Rough figures, taken from calculations and perturbed at random

approximate HSE06 gives Al on Hf's site next to Sr on Hf's site in monoclinic HfO2 (remark: the host may rearrange around Al_Hf–Sr_Hf(+1); a lower state of Al_Hf–Sr_Hf(+1) may be missing; the host may rearrange around Sr_Hf(+1)) a binding energy (positive if they attract) (Al_Hf(0) + Sr_Hf(+1) → Al_Hf–Sr_Hf(+1)) of 1.25 eV. approximate HSE06 gives interstitial H next to interstitial H in α-SnO a fixed-charge binding energy (q = 0) of 1.13 eV. approximate HSE06 predicts that a complex of a vacancy on the Sr sublattice and substitutional Na on the Sr site at nearest-neighbour separation in tetragonal SrTiO3 (remark: sensitive to the host's soft mode; the perfect host can distort, which the reference lacks; the host may rearrange around Na_Sr–v_Sr(0); the host may rearrange around v_Sr(0)) has a fixed-charge binding energy for Na_Sr(-1) + v_Sr(0) + h⁺ → Na_Sr–v_Sr(0) of 0.51 eV. approximate HSE06 gives a complex of Zn at a site normally held by Sn and Ga occupying one Sn site at nearest-neighbour separation in rutile SnO2 [P42/mnm] a binding energy (positive if they attract) (Fermi level at the conduction band's bottom) of -0.43 eV. approximate HSE06 gives the Al_In-Zn_In pair in bixbyite In2O3 [Ia-3] an association energy for Al_In(0) + Zn_In(-1) → Al_In–Zn_In(-1) of -0.13 eV. approximate HSE06 gives the F-on-O substitution and a vacancy left by a missing Ti atom on neighbouring sites in rutile TiO2 [P42/mnm] (remark: sensitive to the host's soft mode; the host may rearrange around F_O–v_Ti(0); F_O–v_Ti can rearrange into a lower defect; the host may rearrange around v_Ti(0)) a neutral-state association energy of 2.44 eV. approximate HSE06 predicts that Zr on La's site next to a vacancy of La in hexagonal La2O3 (remark: the host may rearrange around Zr_La–v_La(0); a level of Zr_La(0) may be missing; the host may rearrange around v_La(0)) has a neutral complex dissociation energy of 4.52 eV. approximate HSE06 gives the Zn vacancy and one Na atom in place of a host Zn atom side by side in zinc-blende ZnS (remark: Na_Zn–v_Zn can rearrange into a lower defect) a Fermi-level-dependent binding energy at mid-gap of -0.84 eV. approximate HSE06 predicts that the silicon vacancy paired with an extra, interstitial hydrogen atom in 3C-SiC (remark: v_Si–H_i can rearrange into a lower defect; v_Si can rearrange into a lower defect) has a charge-conserving binding energy for v_Si(0) + H_i(-1) → v_Si–H_i(-1) of 4.42 eV. approximate HSE06 predicts that the 1NN complex of Hf occupying one Al site with a single H interstitial in 2H-AlN has a pair binding energy at total charge +2 of -0.38 eV. approximate HSE06 gives nitrogen on the oxygen site next to a hydrogen atom at an interstitial site in InGaZnO4 [P2/m] (an ordered alloy) a binding energy, neutral complex from neutral partners of 1.91 eV. approximate HSE06 predicts that magnesium in place of one aluminum atom paired with a nitrogen atom occupying an oxygen site in theta-Al2O3 has a complex binding energy, Mg_Al(-1) + N_O(+1) → Mg_Al–N_O(0) of 0.2 eV. approximate HSE06 predicts that the Si_Ga-Te_P complex in 3C-GaP has a complex binding energy for total charge +2 of -0.2 eV. approximate HSE06 predicts that a complex of Fe on the Ga sublattice and Mg on the Ga sublattice at nearest-neighbour separation in beta-Ga2O3 has a binding energy (positive if they attract) (between neutral defects) of 0.91 eV. approximate HSE06 predicts that an extra F atom between lattice sites next to the H interstitial in zinc-blende SiGe [F-43m] (an ordered alloy) (remark: F_i can rearrange into a lower defect) has a binding energy with pair and constituents neutral of 1.96 eV. approximate HSE06 gives the Cu_Ga-V_As complex in zinc-blende GaAs [F-43m] (remark: v_As can rearrange into a lower defect) a fixed-charge binding energy (q = -1) of 1.21 eV. approximate HSE06 gives La replacing a Zr atom paired with Ti in place of one Zr atom in monoclinic ZrO2 a binding energy (positive if they attract) (La_Zr(-1) + Ti_Zr(-1) → La_Zr–Ti_Zr(-2)) of 0.19 eV. approximate HSE06 gives the 1NN complex of C at a site normally held by Ga with Mn at a site normally held by Ga in wurtzite GaN a pair binding energy (C_Ga(+1) + Mn_Ga(+1) → C_Ga–Mn_Ga(+2)) of 0.06 eV. approximate HSE06 gives Zn on Si's site next to interstitial H in c-Si an association energy for Zn_Si(-2) + H_i(+1) → Zn_Si–H_i(-1) of 2.32 eV. approximate HSE06 gives a complex of the N vacancy and the O-on-N substitution at nearest-neighbour separation in beta-Si3N4 [P63/m] a binding energy (positive if they attract) (O_N(+1) + v_N(+1) → O_N–v_N(+2)) of -0.53 eV. approximate HSE06 predicts that substitutional F on the O site as a nearest neighbour of a single La atom replacing Hf in HfZrO4 [Pc] (an ordered alloy) has a Fermi-level-dependent binding energy at the conduction band's bottom of 0.47 eV. approximate HSE06 predicts that O substituting for C in the first coordination shell of the Al_C substitutional defect in C [Fd-3m] has a binding energy for Al_C(-1) + O_C(-1) → Al_C–O_C(-2) of 3.01 eV. approximate HSE06 predicts that the Al_Si-B_Si complex in hafnon, HfSiO4 (remark: Al_Si–B_Si can rearrange into a lower defect) has a binding energy when E_F lies at mid-gap of -0.55 eV. approximate HSE06 gives a complex of a calcium vacancy and the fluorine vacancy in CaF2 [Fm-3m] a defect-pair binding energy for v_Ca(-1) + v_F(+1) → v_Ca–v_F(0) of 0.5 eV.